Machine-learning estimates for possibly hypothetical materials (not simulated directly):

Formula; Space group; Theory; Minimum unscreened ħω_p over polarizations [eV]
Ca6In16Ir6Pt3 intermetallic; #14; ML-r2SCAN; 1.87